# Output of a DFT surrogate (not first-principles results)

ML-r2SCAN with HSE06 band edges run on Zr2Ga on Si(001), with segregated Ag (remark: this method failed a lab check) finished: φBp = 0.8 eV
ML-r2SCAN with HSE06 band edges run on ZrOs on InP(110) (remark: this method failed a lab check) finished: φBp = 1.1 eV